Properties predicted by machine learning for possibly hypothetical materials (not simulated directly):

Al3V2CrCu6S12 (R-3m), Cu vacancy; ML-DD-RSH-CAM (remark: further charges may be stable); (0/−1) acceptor level above the valence band 0.21 eV
GaAs/Hg0.3125Cd0.6875S0.5625Se0.4375 heterostructure, coherently strained to (001)-oriented GaAs; ML-HSE06 + SOC (remark: this method failed a lab check); valence band step from Hg0.3125Cd0.6875S0.5625Se0.4375 to GaAs 0.65 eV